Task: estimate the ML-DFT-r2SCAN result for Mg5Pt6Sn [Cmmm].
Answer: mean imaginary dielectric constant ε₂ due to interband transitions at wavelengths of 800 to 2500 nm 26

Task: estimate the ML-DFT-r2SCAN result for Ni9SbTeSe2 [Immm].
Answer: mean imaginary dielectric constant ε₂ due to interband transitions at wavelengths of 800 to 2500 nm 38

Task: estimate the ML-DFT-r2SCAN result for TiRuS2 [P2_1/m].
Answer: mean imaginary dielectric constant ε₂ due to interband transitions at wavelengths of 800 to 2500 nm 24

Task: estimate the ML-DFT-r2SCAN result for Zr2GeSi3 [Amm2].
Answer: mean imaginary dielectric constant ε₂ due to interband transitions at wavelengths of 800 to 2500 nm 29

Task: estimate the ML-DFT-r2SCAN result for La2Y2Ga5Cu4Pt3 [R-3m].
Answer: mean imaginary dielectric constant ε₂ due to interband transitions at wavelengths of 800 to 2500 nm 40

Q: What does ML-DFT-r2SCAN give for HfTiPd4CS [I4/mmm]?
A: The mean imaginary dielectric constant ε₂ due to interband transitions at wavelengths of 800 to 2500 nm is 23.

Q: What does ML-DFT-r2SCAN give for Y3Ga5 [Cmcm]?
A: The mean imaginary dielectric constant ε₂ due to interband transitions at wavelengths of 800 to 2500 nm is 37.

Q: What does ML-DFT-r2SCAN give for Ce3Ho4ScCu10Ni6 [Cmm2]?
A: The mean imaginary dielectric constant ε₂ due to interband transitions at wavelengths of 800 to 2500 nm is 45.

Q: What does ML-DFT-r2SCAN give for Sr2Pd4SbSi3 [P-4m2]?
A: The mean imaginary dielectric constant ε₂ due to interband transitions at wavelengths of 800 to 2500 nm is 37.

Q: What does ML-DFT-r2SCAN give for La10Y3Tm2O20 [Cmmm]?
A: The mean imaginary dielectric constant ε₂ due to interband transitions at wavelengths of 800 to 2500 nm is 5.

Q: What does ML-DFT-r2SCAN give for HfTa2NiIr2Ga3 [Amm2]?
A: The mean imaginary dielectric constant ε₂ due to interband transitions at wavelengths of 800 to 2500 nm is 23.

Task: estimate the ML-DFT-r2SCAN result for ScRh4CuGa2 [P4/mmm].
Answer: mean imaginary dielectric constant ε₂ due to interband transitions at wavelengths of 800 to 2500 nm 26

Q: What does ML-DFT-r2SCAN give for Sc5In4Ge6 [Immm]?
A: The mean imaginary dielectric constant ε₂ due to interband transitions at wavelengths of 800 to 2500 nm is 48.

Q: What does ML-DFT-r2SCAN give for Ga7Bi16Mo [Pm-3m]?
A: The mean imaginary dielectric constant ε₂ due to interband transitions at wavelengths of 800 to 2500 nm is 72.

Q: What does ML-DFT-r2SCAN give for Ba2Y5PtRhAu2 [P2/m]?
A: The mean imaginary dielectric constant ε₂ due to interband transitions at wavelengths of 800 to 2500 nm is 31.

Task: estimate the ML-DFT-r2SCAN result for CaIn6Bi4 [P-6m2].
Answer: mean imaginary dielectric constant ε₂ due to interband transitions at wavelengths of 800 to 2500 nm 58

Q: What does ML-DFT-r2SCAN give for Al8Zn8Co7Cu [R-3m]?
A: The mean imaginary dielectric constant ε₂ due to interband transitions at wavelengths of 800 to 2500 nm is 33.

Q: What does ML-DFT-r2SCAN give for Ca2La3YSi2 [P6/mmm]?
A: The mean imaginary dielectric constant ε₂ due to interband transitions at wavelengths of 800 to 2500 nm is 29.

Q: What does ML-DFT-r2SCAN give for GdFeNi2 [R-3m]?
A: The mean imaginary dielectric constant ε₂ due to interband transitions at wavelengths of 800 to 2500 nm is 43.

Q: What does ML-DFT-r2SCAN give for Mg3Ta2Al7Ga2Fe10 [F-43m]?
A: The mean imaginary dielectric constant ε₂ due to interband transitions at wavelengths of 800 to 2500 nm is 42.

Q: What does ML-DFT-r2SCAN give for Sr3Ga2MnSi [Imm2]?
A: The mean imaginary dielectric constant ε₂ due to interband transitions at wavelengths of 800 to 2500 nm is 16.

Q: What does ML-DFT-r2SCAN give for Ce2ZnSi3 [P6/mmm]?
A: The mean imaginary dielectric constant ε₂ due to interband transitions at wavelengths of 800 to 2500 nm is 37.

Q: What does ML-DFT-r2SCAN give for LaAg3Zn2 [P2_1]?
A: The mean imaginary dielectric constant ε₂ due to interband transitions at wavelengths of 800 to 2500 nm is 51.

Q: What does ML-DFT-r2SCAN give for Ti3Mn3RuIr2Ga3 [P2/m]?
A: The mean imaginary dielectric constant ε₂ due to interband transitions at wavelengths of 800 to 2500 nm is 32.